Machine-learning estimates, not calculations

compound & space group & system & theory & remark & result \\
\hline
wurtzite BeO & - & As$_{\mathrm{O}}$–Si$_{\mathrm{O}}$ center & ML-predicted HSE06 hybrid DFT & shallow levels aren't counted & transition level above valence band (+3/+2) 2.4 eV \\
wurtzite AlN & - & Be dopant on an Al site next to vanadium in an interstitial position & estimated HSE06 hybrid DFT & - & binding energy (positive if they attract) (Be_Al(-1) + vanadium_i(+1) → Be_Al–vanadium_i(0)) 1.4 eV \\
cubic GaP & - & Nb$_{\mathrm{Ga}}$–Sc$_{\mathrm{Ga}}$ center & ML-predicted HSE06 hybrid DFT & - & binding energy (positive if they attract) (Nb_Ga(0) + Sc_Ga(0) → Nb_Ga–Sc_Ga(0)) 0.12 eV \\
alpha-quartz GeO$_{2}$ & P3$_{1}$21 & Ga$_{\mathrm{Ge}}$–Cl$_{\mathrm{i}}$ center & surrogate HSE06 hybrid DFT & - & binding energy (positive if they attract) (Ga_Ge(-1) + Cl_i(+1) → Ga_Ge–Cl_i(0)) 1.55 eV \\
GaN & P63mc & O migration by the interstitial mechanism, wurtzite, charge +2 & ML-predicted HSE06 hybrid DFT & - & migration barrier 2.12 eV \\
m-HfO$_{2}$ & - & B$_{\mathrm{Hf}}$–H$_{\mathrm{i}}$ center & ML-estimated HSE06 hybrid DFT & - & binding energy (positive if they attract) (B_Hf(+1) + H_i(+1) → B_Hf–H_i(+2)) 0.85 eV \\
beta-N$_{4}$Si$_{3}$ & - & Fe$_{\mathrm{i}}$–Si$_{\mathrm{i}}$ center & ML-estimated HSE06 hybrid DFT & - & binding energy (positive if they attract) (Fe_i(0) + Si_i(-2) → Fe_i–Si_i(-2)) 1.61 eV \\
theta-Al$_{2}$O$_{3}$ & C2/m & V$_{\mathrm{Al}}$–V$_{\mathrm{Al}}$ center & ML-estimated HSE06 hybrid DFT & - & binding energy (positive if they attract) (v_Al(-2) + v_Al(-2) → v_Al–v_Al(-4)) -0.66 eV \\
4H-CSi & - & B$_{\mathrm{C}}$–Ga$_{\mathrm{C}}$ center & ML-predicted HSE06 hybrid DFT & shallow levels aren't counted & transition level above valence band (0/-1) 1.4 eV \\
zinc-blende CdTe & - & V$_{\mathrm{Cd}}$-mediated B$_{\mathrm{Cd}}$ diffusion, q = -3 & ML-estimated r2SCAN meta-GGA & - & migration barrier 1.7 eV \\
wurtzite ZnO & P63mc & Cu on Zn's site next to Cu on Zn's site & ML-predicted HSE06 hybrid DFT & - & binding energy (positive if they attract) (Fermi level at mid-gap) 0.19 eV \\
rutile O$_{2}$Ti & - & Mn hopping between interstitial positions, q = +2 & ML-r2SCAN meta-GGA & - & migration barrier 0.76 eV \\
bixbyite In$_{2}$O$_{3}$ & - & He hopping between interstitial positions, q = +2 & ML-predicted r2SCAN meta-GGA & - & migration barrier 1.35 eV \\
β-Ga2O3 & C2/m & Nb on Ga's site next to Te on O's site & ML-estimated HSE06 hybrid DFT & - & binding energy (positive if they attract) (Nb_Ga(0) + Te_O(0) → Nb_Ga–Te_O(0)) 0.25 eV \\
alpha-quartz O$_{2}$Si & - & F$_{\mathrm{O}}$–K$_{\mathrm{i}}$ center & ML-predicted HSE06 hybrid DFT & - & binding energy (positive if they attract) (between neutral defects) 4.34 eV \\
HfO$_{4}$Zr & Pc & C$_{\mathrm{Hf}}$–Si$_{\mathrm{Hf}}$ center, an ordered alloy & ML-HSE06 hybrid DFT & shallow levels aren't counted & transition level above valence band (-2/-4) 4.98 eV \\
monoclinic O$_{2}$Zr & P2$_{1}$/c & Hf$_{\mathrm{Zr}}$–Zr$_{\mathrm{O}}$ center & ML-predicted HSE06 hybrid DFT & - & binding energy (positive if they attract) (Hf_Zr(0) + Zr_O(0) → Hf_Zr–Zr_O(0)) 0.2 eV \\
hexagonal La$_{2}$O$_{3}$ & P$\bar{3}$m1 & B$_{\mathrm{La}}$–O$_{\mathrm{i}}$ center & ML-estimated HSE06 hybrid DFT & shallow levels aren't counted & transition level above valence band (-2/-4) 4.89 eV \\
h-BN & P63/mmc & Ca on B's site next to Ta on B's site & ML-predicted HSE06 hybrid DFT & - & binding energy (positive if they attract) (between neutral defects) 3.11 eV \\
sinoite (N$_{2}$OSi$_{2}$) & - & Be$_{\mathrm{i}}$–Mn$_{\mathrm{i}}$ center & ML-estimated HSE06 hybrid DFT & - & binding energy (positive if they attract) (Fermi level at mid-gap) 0.61 eV \\
zinc-blende InP & - & Sr$_{\mathrm{In}}$–Co$_{\mathrm{i}}$ center & ML-predicted HSE06 hybrid DFT & - & binding energy (positive if they attract) (Sr_In(-1) + Co_i(+2) → Sr_In–Co_i(+1)) 0.86 eV \\
diamond-cubic Si & - & Bi hopping between interstitial positions, q = +3 & ML-estimated r2SCAN meta-GGA & - & migration barrier 1.49 eV \\
tetragonal O$_{3}$SrTi & I4/mcm & Sc$_{\mathrm{Ti}}$–Sn$_{\mathrm{Sr}}$ center & ML-HSE06 hybrid DFT & - & binding energy (positive if they attract) (Sc_Ti(-1) + Sn_Sr(+2) → Sc_Ti–Sn_Sr(+1)) 0.1 eV \\
zinc-blende GeSi & - & B$_{\mathrm{Ge}}$–P$_{\mathrm{Ge}}$ center, an ordered alloy & ML-HSE06 hybrid DFT & - & binding energy (positive if they attract) (B_Ge(-1) + P_Ge(+1) → B_Ge–P_Ge(0)) 0.2 eV \\